# Machine-learning estimates for known or invented materials

ML-DFT (r2SCAN) run on SrBeAsH (space group P3m1) finished: electron effective mass m* = 0.5 mₑ
ML-r2SCAN+U+rVV10 run on Cs₃K₄Na₂Cd₃Cl₁₅ (space group P2₁) finished: mh = 6 mₑ
ML-hybrid DFT (HSE06) run on amorphous As70Al22Y8 oxide (remark: a learned potential made the glass) finished: predicted bandgap energy with band tails included = 4.7 eV
ML-r2SCAN+rVV10 run on InNbO₄(010) [P2/c]/BaSe(100) [Fm-3m] stack (remark: this method failed a lab check) finished: W_sep = 0.8 J m⁻²
ML-DFT (r2SCAN) run on amorphous Al-Si-Mg-O (cation ratio Al:Si:Mg = 66:20:14) (remark: a learned potential made the glass) finished: predicted bandgap energy with band tails included = 4.2 eV
ML-r2SCAN+rVV10 run on Na₂Ti₂Fe₂Se₃S₈ (space group P2₁/c) finished: direction-averaged phonon thermal conductivity of the isotopically pure crystal at 300 K from the Boltzmann transport equation with r2SCAN = 1.0 W m-1 K-1
ML-DFT (r2SCAN) run on LaCoS₃ (space group Pnma), (1 1 0) facet finished: ionization energy = 5.1 eV
ML-hybrid DFT (HSE06) run on Li7SbTe2 (space group Imm2) finished: predicted bandgap energy = 2.0 eV
ML-hybrid DFT (HSE06) run on Co₃Se₄ (space group Fd-3m), (1 1 1) facet, from the bulk band edges finished: ionization energy = 5.9 eV
ML-DD-RSH-CAM run on LuNbO4 (space group C2/c), Mo on Nb's site (remark: further charges may be stable) finished: (0/−1) acceptor level above the valence band = 4.7 eV
ML-DFT (r2SCAN) run on Sr₂CaO₃ (space group I4/mmm), (2 1 3) facet finished: ionization energy = 3.6 eV
ML-r2SCAN+rVV10 with HSE06 band edges run on Zn(0001) on SnO(001) finished: Schottky barrier to the conduction band = -0.3 eV
ML-r2SCAN+rVV10 run on amorphous Hf40P32Ti28 oxide (remark: a learned potential made the glass) finished: Young's modulus = 93 GPa
ML-r2SCAN+rVV10 run on MoSe₂(0001) [P6₃/mmc]/SrMoO₄(001) [I4₁/a] stack, fit 2 (remark: this method failed a lab check) finished: W_sep = 0.3 J m⁻²
ML-r2SCAN+rVV10 run on C4Br7CdIN2OS2 (space group P21/c) finished: mh = 6 mₑ
ML-DFT (r2SCAN) run on Y₄Si₃ (space group I-43d), (3 1 0) facet finished: γ_surf = 1.4 J m⁻²
ML-RPBE run on Zr2TaCo (space group Fm-3m), (110) surface finished: RPBE-calculated carbon adsorption energy ΔE_C* = 0.5 eV
ML-r2SCAN+rVV10 run on amorphous Ta-Ti-Bi-O (cation ratio Ta:Ti:Bi = 47:33:20) (remark: a learned potential made the glass) finished: Young's modulus = 88 GPa
ML-RPBE run on MgBeSi₂N₄ (space group I-4), (1 0 0) facet finished: RPBE-calculated hydrogen adsorption energy ΔE_H* = -1.3 eV
an ML model of a dielectric-dependent hybrid+SOC run on β-Al1.25Ga0.75O3/β-Al1.5Lu0.5O3 on β-Al0.75Ga1.25O3(010) (remark: this method failed a lab check) finished: band offset VBM(β-Al₁.₂₅Ga₀.₇₅O₃) − VBM(β-Al₁.₅Lu₀.₅O₃) = -0.1 eV
ML-DFT (r2SCAN) run on Ni₃Al (space group Cmmm) finished: formation energy per atom = -0.4 eV per atom
ML-DFT (r2SCAN) run on Ti₂₅Re₄B₆Au₂₅ (space group F-43m) (remark: without LO-TO splitting) finished: highest optical phonon frequency at Γ = 512 cm-1
ML-DFT (r2SCAN) run on Co₄Ni₂Rh₃ (space group C2/m) finished: predicted bandgap energy = 0.0 eV
ML-DFT (r2SCAN) run on Au₃Mg deposited on HfO₂ (remark: a learned potential made the glass; this method failed a lab check) finished: Φm,eff = 4.0 eV
ML-r2SCAN+rVV10 run on ZnC₂S₂I₂ (space group P-3m1) finished: electron effective mass m* = 0.8 mₑ
ML-r2SCAN+U run on SnV₂O₆ (space group P-31m) (remark: without LO-TO splitting) finished: highest optical phonon frequency at Γ = 721 cm-1
an ML model of a dielectric-dependent hybrid+SOC run on junction between β-(InₓGa₁₋ₓ)₂O₃ (x = 0.125) and β-AlInₓGa₁₋ₓO₃ (x = 0.5) grown on β-Lu₀.₂₅Ga₁.₇₅O₃(−201) (remark: this method failed a lab check) finished: band offset VBM(β-In₀.₂₅Ga₁.₇₅O₃) − VBM(β-AlIn₀.₅Ga₀.₅O₃) = -0.1 eV
ML-DFT (r2SCAN) run on MoPt₂Si₃ on top of Ge(110) finished: interfacial energy γ = 0.7 J m⁻²
ML-DFT (r2SCAN) run on CaGdLuO4 (space group Pnma), (101) surface, from the bulk band edges finished: ionization energy = 4.9 eV
ML-r2SCAN, with HSE06's ε∞ run on Pm₂Ti₂O₇ (space group P2₁) finished: static εr = 45
an ML model of a dielectric-dependent hybrid+SOC run on junction between KTaₓSb₁₋ₓO₃ (x = 0.5) and NaTaO₃ grown on PrScO₃(001) (remark: this method failed a lab check) finished: band offset VBM(KTa₀.₅Sb₀.₅O₃) − VBM(NaTaO₃) = -0.3 eV
ML-DFT (r2SCAN) run on LaFeB (space group P4/nmm), (112) surface finished: WF = 2.7 eV